According to ML-r2SCAN+U, Ca4V4O11 [Pm] has an effective mass of electrons of 2.4 m_0.
At the ML model of a dielectric-dependent hybrid + SOC level, BaZr0.5Sn0.5O3/SrSnO3 on LaInO3(001) (remark: this method failed a lab check) shows a conduction-band edge of SrSnO3 above that of BaZr0.5Sn0.5O3 of -2.8 eV.
At the ML-r2SCAN meta-GGA level, Ac1 Ge2 Sr3 [Pmmm, #47] shows a formation energy of -0.6 eV/atom.
At the ML-r2SCAN meta-GGA level, Ba6Cu3Te5As3O30 [P-31c] shows an effective mass of electrons of 2.4 m_0.